# Machine-learning estimates for real and hypothetical materials

We ran ML-r²SCAN with HSE06 band edges on a missing O atom in tetragonal TaBO₄ in I4/mmm (at the allowed chemical potentials that minimize its formation energy) (remark: further charges may be stable) and found that its formation energy for EF in the middle of the band gap is 0.41 eV.

When interstitial H in trigonal SrMg₂Bi₂ in P3̄m1 (at the allowed chemical potentials that minimize its formation energy) is calculated with ML-r²SCAN+rVV10 with HSE06 band edges (remark: further charges may be stable), the formation energy for EF in the middle of the band gap is 1.27 eV.

We ran ML-r²SCAN with HSE06 band edges on In on the Cd site in tetragonal Cu₂CdSnS₄ in I4̄2m (at the allowed chemical potentials that minimize its formation energy) (remark: further charges may be stable) and found that its formation energy for EF in the middle of the band gap is 0.19 eV.

We ran ML-r²SCAN with HSE06 band edges on Fe on Ge's site in SnGeSi4 in R-3m (in the growth that favours it most) (remark: further charges may be stable) and found that its formation energy for EF in the middle of the band gap is 2.50 eV.

When N on O's site in MgTi2O5 in Cmcm (in the growth that favours it most) is calculated with ML-r²SCAN with HSE06 band edges (remark: further charges may be stable), the formation energy for EF in the middle of the band gap is 2.15 eV.

When La on Ba's site in Ba2GeTe2S2 in P21/m (in the growth that favours it most) is calculated with ML-r²SCAN+rVV10 with HSE06 band edges (remark: further charges may be stable), the formation energy for EF in the middle of the band gap is 0.48 eV.

When Sc on the Rb site in monoclinic Rb₂Bi₂(SeO₃)₃Br₂ in Cm (at the allowed chemical potentials that minimize its formation energy) is calculated with ML-r²SCAN with HSE06 band edges (remark: further charges may be stable), the formation energy for EF in the middle of the band gap is 2.82 eV.

We ran ML-r²SCAN+rVV10 with HSE06 band edges on Co on the In site in orthorhombic SrIn₂Se₄ in Fddd (at the allowed chemical potentials that minimize its formation energy) (remark: further charges may be stable) and found that its formation energy for EF in the middle of the band gap is 0.61 eV.

We ran ML-r²SCAN with HSE06 band edges on Rh on the Si site in tetragonal SiS₂ in I4̄2d (at the allowed chemical potentials that minimize its formation energy) (remark: further charges may be stable) and found that its formation energy for EF in the middle of the band gap is 2.18 eV.

We ran ML-r²SCAN with HSE06 band edges on interstitial Cu in monoclinic LiBiF₄ in C2/c (at the allowed chemical potentials that minimize its formation energy) (remark: further charges may be stable) and found that its formation energy for EF in the middle of the band gap is 1.74 eV.

When I on Se's site in BaHgSe2 in Pmc21 (in the growth that favours it most) is calculated with ML-r²SCAN+rVV10 with HSE06 band edges (remark: further charges may be stable), the formation energy for EF in the middle of the band gap is 0.41 eV.

When Co on the Sb site in monoclinic Ba₂BiSbO₆ (at the allowed chemical potentials that minimize its formation energy) is calculated with ML-r²SCAN with HSE06 band edges (remark: further charges may be stable), the formation energy for EF in the middle of the band gap is 0.38 eV.

We ran ML-r²SCAN+rVV10 with HSE06 band edges on Sb vacancy in CdGaSbSe in R3m (in the growth that favours it most) (remark: further charges may be stable) and found that its formation energy for EF in the middle of the band gap is 2.46 eV.

We ran an ML model of the study of a defect (r²SCAN+rVV10, against HSE06's band edges, with one trapped carrier's self-interaction removed) on Mg on the Ga site in monoclinic Ga₄Sb₂Te₂Se in Cm (remark: further charges may be stable) and found that its defect formation energy (DFE) with EF at the center of the band gap, under defect-favoring growth conditions is 0.80 eV.

When La on the Ba site in monoclinic Ba₂MgSi₂O₇ (at the allowed chemical potentials that minimize its formation energy) is calculated with ML-r²SCAN with HSE06 band edges (remark: further charges may be stable), the formation energy for EF in the middle of the band gap is -0.89 eV.

We ran ML-r²SCAN with HSE06 band edges on Re on the Ga site in rhombohedral LaGaO₃ in R3̄c (at the allowed chemical potentials that minimize its formation energy) (remark: further charges may be stable) and found that its formation energy for EF in the middle of the band gap is 0.27 eV.

When C on the Na site in monoclinic NaSbS₂ in C2/c (at the allowed chemical potentials that minimize its formation energy) is calculated with ML-r²SCAN with HSE06 band edges (remark: further charges may be stable), the formation energy for EF in the middle of the band gap is 2.87 eV.

We ran ML-r²SCAN with HSE06 band edges on S on O's site in Dy2O3 in Ia-3 (in the growth that favours it most) (remark: further charges may be stable) and found that its formation energy for EF in the middle of the band gap is 2.09 eV.

We ran ML-r²SCAN with HSE06 band edges on W on the Ta site in tetragonal LuTaO₄ in I4₁/a (at the allowed chemical potentials that minimize its formation energy) (remark: further charges may be stable) and found that its formation energy for EF in the middle of the band gap is -0.23 eV.

We ran ML-r²SCAN+rVV10 with HSE06 band edges on a missing U atom in trigonal UZr₂S₆ in P3̄1m (at the allowed chemical potentials that minimize its formation energy) (remark: further charges may be stable) and found that its formation energy for EF in the middle of the band gap is 2.71 eV.

When As on the Se site in tetragonal CuInSe₂ in I4̄2d (at the allowed chemical potentials that minimize its formation energy) is calculated with ML-r²SCAN with HSE06 band edges (remark: further charges may be stable), the formation energy for EF in the middle of the band gap is 0.78 eV.

We ran ML-r²SCAN with HSE06 band edges on Tl vacancy in Tl2In2SiS6 in I4/mcm (in the growth that favours it most) (remark: further charges may be stable) and found that its formation energy for EF in the middle of the band gap is 0.00 eV.

We ran ML-r²SCAN with HSE06 band edges on interstitial Ag in rhombohedral MgAlAsSe in R3m (at the allowed chemical potentials that minimize its formation energy) (remark: further charges may be stable) and found that its formation energy for EF in the middle of the band gap is 1.36 eV.

When N on the O site in tetragonal BaWO₄ in I4₁/a (at the allowed chemical potentials that minimize its formation energy) is calculated with ML-r²SCAN with HSE06 band edges (remark: further charges may be stable), the formation energy for EF in the middle of the band gap is 2.11 eV.

When interstitial Cl in orthorhombic MgB₇ in Imma is calculated with an ML model of the study of a defect (r²SCAN, against HSE06's band edges) (remark: further charges may be stable), the defect formation energy (DFE) with EF at the center of the band gap, under defect-favoring growth conditions is 4.90 eV.

When Si on the As site in orthorhombic KAs₄ in C222₁ (at the allowed chemical potentials that minimize its formation energy) is calculated with ML-r²SCAN with HSE06 band edges (remark: further charges may be stable), the formation energy for EF in the middle of the band gap is 0.96 eV.

We ran ML-r²SCAN with HSE06 band edges on S on the N site in orthorhombic ZnBePN₃ in Pna2₁ (at the allowed chemical potentials that minimize its formation energy) (remark: further charges may be stable) and found that its formation energy for EF in the middle of the band gap is 3.29 eV.

We ran an ML model of the study of a defect (r²SCAN, against HSE06's band edges) on interstitial Pd in orthorhombic CaZnOSe in Cmc2₁ (remark: further charges may be stable) and found that its defect formation energy (DFE) with EF at the center of the band gap, under defect-favoring growth conditions is 2.21 eV.

We ran ML-r²SCAN with HSE06 band edges on Sr on Cs's site in CsOH in Pnma (in the growth that favours it most) (remark: further charges may be stable) and found that its formation energy for EF in the middle of the band gap is 0.23 eV.

When Ge vacancy in GeZr3O8 in P1 (in the growth that favours it most) is calculated with ML-r²SCAN with HSE06 band edges (remark: further charges may be stable), the formation energy for EF in the middle of the band gap is 3.08 eV.

We ran an ML model of the study of a defect (r²SCAN, against HSE06's band edges) on Cr on the Si site in monoclinic Cu₂ZnSiTe₂Se₂ in C2 (remark: further charges may be stable) and found that its defect formation energy (DFE) with EF at the center of the band gap, under defect-favoring growth conditions is 1.08 eV.

When Sb on the Te site in monoclinic ordered CuGaTe₀.₅S₁.₅ in C2 (at the allowed chemical potentials that minimize its formation energy) is calculated with ML-r²SCAN with HSE06 band edges (remark: further charges may be stable), the formation energy for EF in the middle of the band gap is 0.86 eV.